{"compound": "Rb3WO(SH)S3", "space_group": "Pmn21, No. 31", "method": "ML-r2SCAN and r2SCAN+rVV10", "optical polarizability [Å³ per formula unit]": 27.0}
{"compound": "Ba2Cr2AgPbO11", "space_group": "P-1, No. 2", "method": "ML-r²SCAN", "highest LO phonon frequency at Γ [cm-1]": 969}
{"compound": "Sr2IrIn3As4", "space_group": "P-4m2, No. 115", "method": "ML-r²SCAN", "Q_LSP (−ε′/ε″) at 633 nm": 0.03}
{"compound": "CsNi2S3", "space_group": "P-3m1, No. 164", "method": "ML-r2SCAN+rVV10 and r2SCAN", "ωLO,max [cm-1]": 394}
{"compound": "Mg4AuIrIn2", "space_group": "P-6m2, No. 187", "method": "ML-r²SCAN", "reflectivity at 450 nm [%]": 53.2}
{"compound": "Th5CdAs4", "space_group": "I4/m, No. 87", "method": "ML-r2SCAN+rVV10", "electronic DOS g(EF) [per eV per atom]": 0.554}
{"compound": "La8Ge5S", "space_group": "I-4, No. 82", "method": "ML-r²SCAN", "transverse sound velocity [km/s]": 2.13}
{"compound": "Th2TaNbRe2Pb2O2", "space_group": "R-3, No. 148", "method": "ML-r²SCAN", "solar absorptance αs (opaque) [%]": 49.2}
{"compound": "TiZnMn4O8", "space_group": "P1, No. 1", "method": "ML-r2SCAN+U", "elastic tensor component C13 [GPa]": 115}
{"compound": "ScYPd2", "space_group": "P4/mmm", "method": "ML-r²SCAN", "Q_LSP (−ε′/ε″) at 633 nm": 0.77}
{"compound": "Hf2Mg4Mn2Nb3N12", "space_group": "I4/mmm, No. 139", "method": "ML-r²SCAN", "reflectivity at 650 nm [%]": 27.9}
{"compound": "Sr2Au5Cu4", "space_group": "Fmmm", "method": "ML-r²SCAN", "resistivity–mean free path product (ρλ) [×10⁻¹⁶ Ω m²]": 17.7}